crystal  space group  functional  estimated E_gap [eV]
Ba2RaAmTa2O9  R3m, no. 160  ML-r²SCAN  0.00
PdPtZn  I4mm, no. 107  ML-r²SCAN  0.00
Ba2PtIn4Ga3  P-4m2, no. 115  ML-r²SCAN  0.00
Zr3TiO8  P2  ML-PBEsol  3.14